Machine-learning estimates for known or invented materials (not calculations):

ML-r2SCAN with HSE06 band edges gives the Ta2Co/AlSb(001) metal-semiconductor junction (remark: this method failed a lab check) an E_c − E_F at the interface of 1.07 eV.
ML-r2SCAN with HSE06 band edges gives the ScPd/β-Ga2O3(100) metal-semiconductor junction (remark: this method failed a lab check) an E_c − E_F at the interface of 0.05 eV.
ML-r2SCAN with HSE06 band edges predicts that the Sc3In/O-terminated diamond(100) metal-semiconductor junction (remark: this method failed a lab check) has an E_c − E_F at the interface of 3.26 eV.
ML-r2SCAN with HSE06 band edges gives the RuSb/AlN(000-1) metal-semiconductor junction (remark: this method failed a lab check) an E_c − E_F at the interface of 3.33 eV.
ML-r2SCAN with HSE06 band edges predicts that HfPt3 on InAlP2(001) (remark: this method failed a lab check) has an E_c − E_F at the interface of 1.11 eV.
ML-r2SCAN with HSE06 band edges predicts that the PtTe/GaN(10-10) metal-semiconductor junction (remark: this method failed a lab check) has an E_c − E_F at the interface of 1.43 eV.
ML-r2SCAN with HSE06 band edges gives the Ta2AlC/Ga2AsSb(110) metal-semiconductor junction (remark: this method failed a lab check) an E_c − E_F at the interface of -0.11 eV.
ML-r2SCAN with HSE06 band edges predicts that RuZn3 on AlGaN2(000-1) (remark: this method failed a lab check) has an E_c − E_F at the interface of 2.55 eV.